ML-r²SCAN gives Ni2As(001) surface [Pnma] a work function of 4.8 eV.

ML-r²SCAN predicts that TbCl2F [C2/c] (remark: without LO-TO splitting) has a highest zone-center phonon frequency of 422 cm⁻¹.

ML-r2SCAN+rVV10 predicts that a-Hf0.8Y0.2OxNy (N/(N+O) = 0.42) (remark: a learned potential made the glass) has a Young's modulus of 149 GPa.

ML-r²SCAN predicts that Sr3PbSn2O9 [P-3m1] has a mean electron effective mass of 0.24 electron masses.

ML-r2SCAN+rVV10 predicts that a-As48W52 (remark: a learned potential made the glass) has a Young's modulus of 112 GPa.

ML-HSE gives FrGeBrF2 [P2_1/m] a predicted band gap of 4.4 eV.

ML-r²SCAN gives HfRu2Ni2Pd2As4 [Pm] a formation energy of -0.5 eV per atom.

an ML model of the study of adsorption in HSE06 (starting from r2SCAN's structures) gives the (221) surface of Ti2RhTl [Pn-3m] an adsorption energy of S by HSE06 of -3.0 eV.